Q: What does ML-DFT (r2SCAN) give for ordered CdSnSb₀.₅P₁.₅ in No. 17?
A: The clamped-ion permittivity ε∞ computed with the r2SCAN functional is 12.8.

Q: What does ML-hybrid DFT (HSE06) give for Nd₄Cr₇Bi₄IrSe₁₂O₁₂ in No. 13?
A: The ε∞ is 8.8.

Task: estimate the ML-DFT (r2SCAN) result for (NH₄)₂K₂B₂P₄O₁₆(OH)₂ in No. 2.
Answer: ε∞ 2.31

Task: estimate the ML-DFT (r2SCAN) result for BZn₂SbO₆ in No. 146.
Answer: ε∞ 3.87

Task: estimate the ML-DFT (r2SCAN) result for Ba2TeS in R-3m.
Answer: clamped-ion permittivity ε∞ computed with the r2SCAN functional 4.94

Task: estimate the ML-DFT (r2SCAN) result for Ba₃La₆S₈O₄ in No. 5.
Answer: ε∞ 5.21

Task: estimate the ML-PBEsol+U result for BiCrO₃ in No. 9.
Answer: ε∞ 7.50

Task: estimate the ML-DFT (r2SCAN) result for TlSc₃S₅ in No. 11.
Answer: clamped-ion permittivity ε∞ computed with the r2SCAN functional 6.90

Q: What does ML-r²SCANh give for Sr₄S₃O in No. 186?
A: The ε∞ is 3.88.

Q: What does ML-r²SCAN and r²SCAN+rVV10 give for BaCa2SnSe4 in P2/m?
A: The ε∞ is 6.59.

Q: What does ML-hybrid DFT (HSE06) give for NaCa2GaF8 in P31m?
A: The ε∞ is 2.04.

Q: What does ML-r²SCAN and r²SCAN+rVV10 give for NaBaInTe2 in P3m1?
A: The ε∞ is 6.95.

Task: estimate the ML-hybrid DFT (HSE06) result for Pr₃Cd₂Se₅Cl₃O₁₅ in No. 2.
Answer: ε∞ 3.35

Q: What does ML-DFT (r2SCAN) give for AgSmSe₂ in No. 1?
A: The clamped-ion permittivity ε∞ computed with the r2SCAN functional is 8.2.

Task: estimate the ML-hybrid DFT (HSE06) result for Mg₄Zn₃F₁₄ in No. 189.
Answer: ε∞ 2.07

Q: What does ML-r²SCAN+U and HSE06 give for Mg₃Sc₂Mn₅Nb₂O₁₆ in No. 216?
A: The ε∞ is 3.94.

Q: What does ML-hybrid DFT (HSE06) give for Pd₃Pt₂Se₁₈Br₄Cl₆ in No. 62?
A: The ε∞ is 6.52.

Q: What does ML-DFT (r2SCAN) give for Tl2PbSe2 in P21/c?
A: The clamped-ion permittivity ε∞ computed with the r2SCAN functional is 12.6.

Task: estimate the ML-hybrid DFT (HSE06) result for MnSn₂TaO₈ in No. 65.
Answer: ε∞ 4.50

Q: What does ML-hybrid DFT (HSE06) give for YLuO₃ in No. 62?
A: The ε∞ is 3.88.

Q: What does ML-r²SCAN and HSE06 give for Cr₄RuBr₃Cl₁₂ in No. 12?
A: The ε∞ is 4.03.

Task: estimate the ML-r²SCAN and r²SCAN+rVV10 result for Ba₆In₃Sb₇P₈ in No. 18.
Answer: ε∞ 10.9

Q: What does ML-DFT (r2SCAN) give for Pd(SeO₃)₂ in No. 65?
A: The ε∞ is 5.16.

Q: What does ML-hybrid DFT (HSE06) give for NaSnBO₃ in No. 173?
A: The ε∞ is 3.26.